Estimates for ideal, clean interfaces

With ML-estimated r2SCAN+rVV10, we obtain for Hf5Si3(10-10) [P6_3/mcm]/HfW2(110) [Fd-3m] an ideal work of separation (W_sep) of 6.32 J/m².
Calculations on Ta2C(0001) [P-3m1]/Ca3V2O8(11-2) [C2/m] with ML-estimated r2SCAN+rVV10 (remark: this method failed a lab check: work of separation) yield an ideal work of separation (W_sep) of 2.32 J/m².
Calculations on Cr3C2(001) [Pnma]/Sr3V2O8(01-15) [R-3m] with ML-estimated r2SCAN+rVV10 (remark: this method failed a lab check: work of separation) yield an ideal work of separation (W_sep) of 1.66 J/m².
With ML-estimated r2SCAN+rVV10, we obtain for PtTe2(0001) [P-3m1]/LaZn5(0001) [P6/mmm] an ideal work of separation (W_sep) of 1.17 J/m².
Calculations on Na(110) [Im-3m]/TiN(100) [Fm-3m] with ML-estimated r2SCAN+rVV10 yield an ideal work of separation (W_sep) of 0.5 J/m².
With ML-estimated r2SCAN+rVV10, we obtain for W2B(101) [I4/mcm]/Ti5Al2C3(0001) [R-3m] an ideal work of separation (W_sep) of 5.09 J/m².
With ML-estimated r2SCAN+rVV10, we obtain for ErMg(111) [Pm-3m]/NaI(110) [Fm-3m] (remark: this method failed a lab check: work of separation) an ideal work of separation (W_sep) of 0.66 J/m².
With ML-estimated r2SCAN+rVV10, we obtain for F-43m InP(100) on P4/nmm Ba2OTe(001) an ideal work of separation (W_sep) of 0.52 J/m².
With ML-estimated r2SCAN+rVV10, we obtain for Cu6Sn5(001) [C2/c]/Pt(110) [Fm-3m] an ideal work of separation (W_sep) of 3.69 J/m².
Calculations on MgCu2(100) [Fd-3m]/Ca4P2O(001) [I4/mmm] with ML-estimated r2SCAN+rVV10 (remark: this method failed a lab check: work of separation) yield an ideal work of separation (W_sep) of 1.38 J/m².
Calculations on Co(0001) deposited on LiTaO3(11−20) with ML-estimated r2SCAN+rVV10 (remark: this method failed a lab check: a work of adhesion's change between two substrates) yield a separation work of 1.55 J/m².
Calculations on CuMnAs(001) [P4/nmm]/MgSiAs2(001) [I-42d] with ML-estimated r2SCAN+rVV10 (remark: this method failed a lab check: work of separation) yield an ideal work of separation (W_sep) of 2.03 J/m².